Estimates for ideal, clean interfaces

| Formula | Functional | Work of interfacial separation [J m-2] |
|---|---|---|
| hexagonal VP(101̄0) with a fcc Al(100) overlayer | surrogate r2SCAN+rVV10 | 2.09 |